Values estimated by a neural network (not simulated directly).

With ML-r²SCAN+rVV10, we obtain for amorphous La55Ti17Hf14W14 oxide (remark: a learned potential made the glass) a formation energy of -3.49 eV per atom.

With ML-r²SCAN+rVV10, we obtain for C2/c Nb2O5(100) on Fm-3m NaH(100) (remark: this method failed a lab check) a work of separation W_sep of 0.76 J m⁻².

With ML-HSE06 + SOC, we obtain for the GaAs/ZnCdS (Zn content 50%) interface (substrate: GaAs(001)) (remark: this method failed a lab check) a conduction band lineup (Zn0.5Cd0.5S measured from GaAs) of -0.23 eV.

With ML-r²SCAN+rVV10, we obtain for amorphous Si0.89B0.05Ba0.04Al0.02OxNy (N/(N+O) = 0.41) (remark: a learned potential made the glass) a mass density of 2.75 g/cc.